Estimated by a model fitted to DFT

1. Pmc21 AlGaN2(010) [wurtzite (10-10)] on P63/mmc gallium(II) sulfide (0001): ML-predicted r2SCAN+rVV10 W_sep 0.36 J m⁻²
2. P-62m Pt2Ge(10-10) on I222 Ag2BaSnS4(001): ML-predicted r2SCAN+rVV10 (remark: this method failed a lab check: work of separation) W_sep 1.18 J m⁻²
3. P42/mnm manganese(II) fluoride (100) on Pm-3m potassium magnesium fluoride (100): ML-predicted r2SCAN+rVV10 W_sep 0.52 J m⁻²
4. P6/mmm YCo5(0001) on R-3c titanium(III) oxide (0001): ML-predicted r2SCAN+rVV10 W_sep 2.74 J m⁻²
5. Fd-3m LaMg2(111) on I4/mcm Hf2Ge(211): ML-predicted r2SCAN+rVV10 W_sep 2.32 J m⁻²
6. Pm-3m TaIr3(111) on R-3m MgB9N(0001): ML-predicted r2SCAN+rVV10 (remark: this method failed a lab check: work of separation) W_sep 5.47 J m⁻²
7. P4/mmm TaRu(101) on R-3m cadmium cyanamide (01-12): ML-predicted r2SCAN+rVV10 (remark: this method failed a lab check: work of separation) W_sep 2.21 J m⁻²
8. Fm-3m KI(100) on Fd-3m ZnAl2S4(100): ML-predicted r2SCAN+rVV10 W_sep 0.28 J m⁻²
9. interface between titanium(0001) and CrB-type niobium monoboride (111): ML-predicted r2SCAN+rVV10 (remark: this method has passed no lab check, and failed one on pairs that react) W_sep 4.93 J m⁻²
10. interface between strontium(111) and rhombohedral trifluoride-type aluminum fluoride (11−20): ML-predicted r2SCAN+rVV10 (remark: this method failed a lab check: a work of adhesion's change between two substrates) W_sep 0.64 J m⁻²
11. R-3m Bi2GeTe4(0001) on R-3 MgPSe3(0001): ML-predicted r2SCAN+rVV10 W_sep 0.22 J m⁻²
12. interface between platinum(111) and Sr-ended orthorhombic perovskite-type strontium zirconate (101): ML-predicted r2SCAN+rVV10 (remark: this method failed a lab check: a work of adhesion's change between two substrates) W_sep 1.22 J m⁻²